compound & symmetry & system & method & remark & result \\
\hline
non-crystalline Y0.8Nb0.2O1.7 & - & - & ML-r²SCAN with HSE06's shift & a learned potential made the glass; this method failed a lab check & estimated Tauc bandgap Eg 4.58 eV \\
non-crystalline Al0.65La0.28Zr0.07O1.535 & - & - & ML-r²SCAN with HSE06's shift & a learned potential made the glass; this method failed a lab check & estimated Tauc bandgap Eg 5.85 eV \\
(11-3) Li2Si2O5 surface & P21/c & from the bulk band edges & ML-r2SCAN & - & IP 7.65 eV \\
Ag3(NO3)Se & P213 & - & ML-HSE06 & - & estimated band gap 2.08 eV \\
Sr4O4Se3 & Pm & substitutional phosphorus impurity at the oxygen site, Δμ at the growth limit of lowest defect ΔHf & ML-r²SCAN with HSE06 band edges & further charges may be stable & defect formation enthalpy with the Fermi energy at midgap 5.52 eV \\
film of TiB(001) (Pnma) on TeO3(11-20) (R-3c) & - & - & ML-r²SCAN+rVV10 & this method failed a lab check & interfacial work of separation 6.59 J/m^2 \\
W6SiCl17 & C2 & - & ML-r²SCAN+U+rVV10 and PBEsol+U & - & electronic contribution to the dielectric constant 4.20 \\
ordered Ba0.5Ca0.5CrO4 & P-3m1 & - & ML-r²SCANh & without LO-TO splitting & highest optical phonon frequency at Γ 1012 cm^-1 \\
Ga2BaSi2O8 & C2/c & substitutional indium impurity at the gallium site & ML-HSE06 & further charges may be stable & donor level (+1/0) above Ev 1.05 eV \\
VSn2 on GaN(0001) & - & - & ML-r2SCAN & - & interface energy per unit area 1.28 J/m^2 \\
non-crystalline Si0.73Sc0.1Al0.09Mg0.08OxNy (N/(N+O) = 0.37) & - & - & an ML model of a learned potential & - & specific mass 2.78 g cm⁻³ \\
Be2In2O5 & P-1 & (01-2) surface & ML-r²SCAN+U & - & surface energy per unit area 1.11 J/m^2 \\